{"formula": "Rb5GeP3", "sg": "Pnma", "xc": "ML-r2SCAN+rVV10 shifted to the HSE06 gap", "onset of direct absorption at 10 per μm [eV]": 2.10}
{"formula": "MgVTi2O6", "sg": "C2/c", "xc": "ML-r2SCAN+U shifted to the HSE06 gap", "onset of direct absorption at 10 per μm [eV]": 1.97}
{"formula": "RbBe2PH2", "sg": "Cmcm", "xc": "ML-r2SCAN shifted to the HSE06 gap", "onset of direct absorption at 10 per μm [eV]": 4.58}
{"formula": "Ni3SO6", "sg": "R-3", "xc": "ML-r2SCAN+U shifted to the HSE06 gap", "onset of direct absorption at 10 per μm [eV]": 5.01}
{"formula": "TlAlAs2", "sg": "Pa-3", "xc": "ML-r2SCAN+rVV10 shifted to the HSE06 gap", "onset of direct absorption at 10 per μm [eV]": 1.76}
{"formula": "Fr2KScF6", "sg": "Fm-3m", "xc": "ML-r2SCAN shifted to the HSE06 gap", "onset of direct absorption at 10 per μm [eV]": 9.38}
{"formula": "Zn2FeCoC4O12", "sg": "P-1", "xc": "ML-r2SCAN+U shifted to the HSE06 gap", "onset of direct absorption at 10 per μm [eV]": 6.09}
{"formula": "RbTiF5", "sg": "C2/c", "xc": "ML-r2SCAN shifted to the HSE06 gap", "onset of direct absorption at 10 per μm [eV]": 6.64}
{"formula": "NbN2F5", "sg": "Imm2", "xc": "ML-r2SCAN+rVV10 shifted to the HSE06 gap", "onset of direct absorption at 10 per μm [eV]": 7.71}
{"formula": "Rb2PbUO6", "sg": "Fm-3m", "xc": "ML-r2SCAN shifted to the HSE06 gap", "onset of direct absorption at 10 per μm [eV]": 3.35}
{"formula": "YMgGaO4", "sg": "Pnma", "xc": "ML-r2SCAN shifted to the HSE06 gap", "onset of direct absorption at 10 per μm [eV]": 6.11}
{"formula": "Cs2NaScF6", "sg": "P21", "xc": "ML-r2SCAN shifted to the HSE06 gap", "onset of direct absorption at 10 per μm [eV]": 9.65}
{"formula": "Ga2CuBi4Se10", "sg": "P1", "xc": "ML-r2SCAN+rVV10 shifted to the HSE06 gap", "onset of direct absorption at 10 per μm [eV]": 1.35}
{"formula": "Ag2MgF4", "sg": "Cmmm", "xc": "ML-r2SCAN shifted to the HSE06 gap", "onset of direct absorption at 10 per μm [eV]": 5.65}
{"formula": "Mg4Ti5SiO16", "sg": "Cm", "xc": "ML-r2SCAN shifted to the HSE06 gap", "onset of direct absorption at 10 per μm [eV]": 4.91}
{"formula": "Li5PaN4", "sg": "Immm", "xc": "ML-r2SCAN shifted to the HSE06 gap", "onset of direct absorption at 10 per μm [eV]": 3.09}
{"formula": "SbO(PO4)", "sg": "P-1", "xc": "ML-r2SCAN shifted to the HSE06 gap", "onset of direct absorption at 10 per μm [eV]": 6.08}
{"formula": "In2NpF6", "sg": "P-3m1", "xc": "ML-r2SCAN+rVV10 shifted to the HSE06 gap", "onset of direct absorption at 10 per μm [eV]": 2.76}
{"formula": "CsAgGeS3", "sg": "C2/m", "xc": "ML-r2SCAN+rVV10 shifted to the HSE06 gap", "onset of direct absorption at 10 per μm [eV]": 3.67}
{"formula": "YRu2O3F5", "sg": "Cmcm", "xc": "ML-r2SCAN shifted to the HSE06 gap", "onset of direct absorption at 10 per μm [eV]": 2.37}
{"formula": "In2AsF6", "sg": "P-3m1", "xc": "ML-r2SCAN shifted to the HSE06 gap", "onset of direct absorption at 10 per μm [eV]": 3.15}
{"formula": "K2ThAgSb3O11", "sg": "P1", "xc": "ML-r2SCAN shifted to the HSE06 gap", "onset of direct absorption at 10 per μm [eV]": 5.08}
{"formula": "RbPbLaCl6", "sg": "P-31c", "xc": "ML-r2SCAN+rVV10 shifted to the HSE06 gap", "onset of direct absorption at 10 per μm [eV]": 5.86}
{"formula": "CaPdO3", "sg": "P63/mmc", "xc": "ML-r2SCAN+U shifted to the HSE06 gap", "onset of direct absorption at 10 per μm [eV]": 3.51}
{"formula": "Rb3K3CaBr8", "sg": "R-3m", "xc": "ML-r2SCAN+rVV10 shifted to the HSE06 gap", "onset of direct absorption at 10 per μm [eV]": 6.40}
{"formula": "Na6PbI6Cl2", "sg": "Fm-3m", "xc": "ML-r2SCAN+U+rVV10 shifted to the HSE06 gap", "onset of direct absorption at 10 per μm [eV]": 4.42}
{"formula": "NaBiSnS4", "sg": "Imma", "xc": "ML-r2SCAN shifted to the HSE06 gap", "onset of direct absorption at 10 per μm [eV]": 2.84}
{"formula": "AgCd2AlSe4", "sg": "I-42m", "xc": "ML-r2SCAN+rVV10 shifted to the HSE06 gap", "onset of direct absorption at 10 per μm [eV]": 3.22}
{"formula": "K4Ni3SnF12", "sg": "Im-3m", "xc": "ML-r2SCAN shifted to the HSE06 gap", "onset of direct absorption at 10 per μm [eV]": 4.88}
{"formula": "KSnIO6", "sg": "P6322", "xc": "ML-r2SCAN shifted to the HSE06 gap", "onset of direct absorption at 10 per μm [eV]": 5.43}
{"formula": "ScTa2GaO8", "sg": "R3", "xc": "ML-r2SCAN shifted to the HSE06 gap", "onset of direct absorption at 10 per μm [eV]": 5.74}
{"formula": "SrInSbO", "sg": "P63mc", "xc": "ML-r2SCAN shifted to the HSE06 gap", "onset of direct absorption at 10 per μm [eV]": 2.40}